Predictions of a model fitted to DFT (not simulated directly):

ML-r2SCAN meta-GGA run on Ba3 In7 Pd2 Pt2 Sn1 (I-4, tetragonal) finished: shear modulus = 22.9 GPa
ML-r2SCAN meta-GGA run on Ta2Si on top of AlN(0001) finished: interface energy = 2.74 J/m²
ML-r2SCAN meta-GGA run on La2Sn5 on InGaP2(110) finished: interface energy = 0.09 J/m²
ML-r2SCAN meta-GGA run on Ga2 La6 V13 Zn2 (Im-3m, cubic), one vanadium and one zinc atom with their lattice sites swapped, charge: 0 finished: energy to exchange two nearby atoms = 0.66 eV